A fitted model's guesses for possibly hypothetical materials.

When a-Ge15Si56Te29 is calculated with ML-r2SCAN+rVV10 (remark: a learned potential made the glass), the E is 55 GPa. When Au4Mo2Ta3 (I4/mmm, #139) is calculated with ML-DFT-r2SCAN, the predicted energy band gap is 0.00 eV. We ran ML-r2SCAN+rVV10 on Al2Y (I4/mcm, #140) and found that its predicted energy band gap is 0.00 eV. When Im-3m V(100) on P212121 Ag2GeO3(001) is calculated with ML-r2SCAN+rVV10 (remark: this method failed a lab check), the work of separation (WoS) is 4.34 J m⁻². We ran ML-DFT-r2SCAN on the (0 1 1) face of CsNbGe (Pnma, #62) and found that its surface formation energy is 0.24 J m⁻². We ran ML-r2SCAN+rVV10 on C13H15ClN2O6 (Pm, #6) and found that its G-modulus is 6.0 GPa. We ran ML-r2SCAN+rVV10 with HSE06 band edges on P-3m1 HfS2(0001) on Ibam SiS2(010) and found that its ΔEv (HfS2 relative to SiS2) is 0.07 eV. When Ta2N (11-2-1) [P-31m] on Ag2ZnSnS4 (001) [I-42m] is calculated with ML-r2SCAN+rVV10 (remark: this method failed a lab check), the work of separation (WoS) is 2.51 J m⁻². We ran ML-r2SCAN+rVV10 on Al-terminated Ti2AlC (0001) covered by CuAu (101) (remark: this method failed a lab check) and found that its interfacial cleavage energy is 2.96 J m⁻². We ran ML-r2SCAN+rVV10 on monolayer ZrSe2 contacted by Sb (01-12) and found that its unrelaxed separation energy per unit area is 0.36 J m⁻². When the ZnSe/Hg0.25Zn0.5Mg0.25S heterojunction (substrate: GaAs(001)) is calculated with ML-HSE06 with spin–orbit coupling (remark: this method failed a lab check), the ΔEc (Hg0.25Zn0.5Mg0.25S relative to ZnSe) is -0.46 eV. We ran ML-DFT-r2SCAN on a single Sn ↔ Co site swap in Sn2Co2Y (I4/mmm, #139) (charge: 0) and found that its formation energy of a close antisite pair is 1.94 eV.